Surrogate-model predictions

[surrogate HSE06] monoclinic HfO2 [P21/c, No. 14], cadmium–tantalum complex (Cd_Hf–Ta_Hf) (remark: shallow levels aren't counted): transition level above valence band (-1/-2) = 5.03 eV
[ML-estimated HSE06] 3C-SiC, gold–sulfur complex (Au_Si–S_C) (remark: shallow levels aren't counted): transition level above valence band (0/-1) = 2.01 eV